This document contains no calculations or measurements, only machine-learned estimates of what each named method would give. Some random noise has been added.

The predicted relaxed separation work (lower of the values for leaving the impurity on the film or on the substrate) for Bi(0001) bonded to calcium hexaboride-type YB6(111) with H at a dose of 6.1e14 cm^-2 in between (remark: not checked against measurements), using surrogate r2SCAN, is about 0.1 J/m².
Using surrogate r2SCAN, we find that the dopant segregation energy (positive if the dopant prefers the semiconductor interior to every interface site) for interstitial H located at the SiGe(001)/CoSi boundary (remark: an idealized interface) is -1.6 eV.
Density functional theory with surrogate HSE06 puts the binding energy (drop in energy from two distant neutral defects to one neutral pair) for one Cr atom in place of a host Ge atom and substitutional Na on the Si site on neighbouring sites in SiGe, ordered as zinc blende (the real alloy is random) at 1.8 eV.
Using surrogate r2SCAN, we find that the dopant segregation energy (positive if the dopant prefers the semiconductor interior to every interface site) for interstitial F located at the Si(001)/amorphous Al2Ti2O7 boundary (remark: an idealized interface; a learned potential made the glass) is -1.4 eV.
For reference, the surrogate HSE06 defect-pair binding energy for Hf occupying one Si site adjacent to substitutional La on the Ge site in SiGe (remark: all defects neutral) is 2.41 eV.
Question: For CoAl(110) bonded to rutile-type TiO2(101) with N impurities at 1.0e15 cm⁻² in between (remark: not checked against measurements), what is the relaxed adhesion energy (work per area to split the interface, minimized over which surface keeps the impurity) in surrogate r2SCAN? Answer: 0.81 J/m².
Within the surrogate r2SCAN+rVV10 approximation, the relaxed work of separation (impurity left on the energetically preferred surface) for CuPd(110)/α-cristobalite-type SiO2(111) with 5.7e14 N atoms per square centimetre between film and substrate (remark: this method failed a lab check: a work of adhesion's change between two substrates) takes the value 0.6 J/m2.
The entry for a layer of Re(0001) on a substrate of tungsten carbide-type MoC(10-10) with Zr at a dose of 1.1e15 cm^-2 sandwiched between them (remark: not checked against measurements) records the surrogate r2SCAN separation energy per unit area (after relaxation, impurity kept on the side that minimizes the energy) as 4.5 J/m2.
The surrogate HSE06 data give the binding energy (cost of moving the two defects far apart, all species neutral) for a pair of adjacent defects in monolayer WSe2 comprising Br at a site normally held by Se and substitutional La on the W site as about 2.3 eV.
For the nearest-neighbour configuration of a single Ag interstitial and the Hf_i defect in zinc-blende BAs, the pair stabilization energy (energy saved by combining two neutral defects into a neutral complex) at the surrogate HSE06 level of theory is about 1.39 eV.
For the neutral complex binding energy of the nearest-neighbour configuration of Se at a site normally held by Ge and an extra Na atom between lattice sites in SiGe (F-43m), surrogate HSE06 yields about 0.7 eV.
The incremental binding energy (separate cluster and interstitial minus the combined complex, all neutral) obtained with surrogate HSE06 for the dopant-decorated vacancy N4V in germanium after capturing one Cl atom in an interstitial position is 3.1 eV.
The surrogate r2SCAN data give the interfacial work of separation (both surfaces relaxed, impurity retained by the one that binds it more strongly) for the Cr(110)/Pb-ended PbTiO3(100) (tetragonal perovskite structure) interface with O at 4.1 atoms per nm² (remark: not checked against measurements) as about 0.67 J/m2.
What does surrogate HSE06 give for the cumulative binding energy of a vacant site bordered by two Mg and one Bi in substitutional positions in Si (Fd-3m) (remark: all defects neutral)? about 5.7 eV.
Surrogate HSE06 | an extra Nb atom between lattice sites paired with Fe at an interstitial site at nearest-neighbour distance in SiGe (remark: all defects neutral) | pairwise binding energy | 1.27 eV
Here the pair binding energy (neutral charge states, negative if unbound) for a defect pair in cubic BN with substitutional Li on the B site next to Al at an interstitial site is given by surrogate HSE06 as 9.1 eV.
Going by surrogate HSE06, the pair dissociation energy (energy needed to split the neutral pair into isolated neutral defects) for β-Ga2O3 containing an extra Au atom between lattice sites and substitutional As on the Ga site as nearest neighbours should be about 1.6 eV.
Checked the surrogate r2SCAN interface segregation energy for a substitutional C atom in the interfacial region of alpha-FeSi2 (tetragonal)/Si(001) (remark: an idealized interface) and got 0.80 eV.
